Machine-learning estimates (not first-principles results).

C2/m TiO(001) on P42/mnm MnF2(100) by ML-r2SCAN+rVV10 (remark: this method failed a lab check) → ideal work of separation (W_sep) 1.7 J m⁻²
R-3 La4Ti3O12(10-14) on I41/amd YVO4(100) by ML-r2SCAN+rVV10 (remark: this method failed a lab check) → ideal work of separation (W_sep) 1.3 J m⁻²
P63/mmc CrSb(10-10) on Fd-3m MgIn2S4(100) by ML-r2SCAN+rVV10 (remark: this method failed a lab check) → ideal work of separation (W_sep) 1.1 J m⁻²
Nb3Ge (110) [Pm-3n] grown on Mg (10-10) [P6_3/mmc] by ML-r2SCAN+rVV10 (remark: this method failed a lab check) → ideal work of separation (W_sep) 2.7 J m⁻²
Mo3Si (111) [Pm-3n] grown on ScPdSb (110) [F-43m] by ML-r2SCAN+rVV10 (remark: this method failed a lab check) → ideal work of separation (W_sep) 3.1 J m⁻²
VP (10-10) [P6_3/mmc] grown on CuInSe2 (110) [I-42d] by ML-r2SCAN+rVV10 (remark: this method failed a lab check) → ideal work of separation (W_sep) 1.0 J m⁻²
C (110) [Fd-3m] grown on Si2N2O (110) [Cmc2_1] by ML-r2SCAN+rVV10 (remark: this method failed a lab check) → ideal work of separation (W_sep) 2.2 J m⁻²
Pa-3 PdAs2(110) on P6/mmm LaGa2(0001) by ML-r2SCAN+rVV10 (remark: this method failed a lab check) → ideal work of separation (W_sep) 2.7 J m⁻²